- monoclinic CsAcSnS3 (space group P2_1/m, #11), Ac_S + S_Ac antisite pair, charge: 0: ML-r2SCAN+rVV10 antisite pair formation energy (nearby sites) 6.10 eV
- ScZn12 contact to GaN(10-10): ML-r2SCAN with HSE06 band edges (remark: this method failed a lab check) Schottky barrier to the conduction band 1.02 eV